{"formula": "Fm-3m AgBr(100) on Fd-3m Si(100)", "xc": "ML-r2SCAN+rVV10", "remark": "this method failed a lab check", "work of separation [J/m²]": 1.23}
{"formula": "tetragonal Be2Li2AsP", "sg": "P4/nmm", "xc": "ML-r2SCAN+D4", "shear modulus [GPa]": 45.8}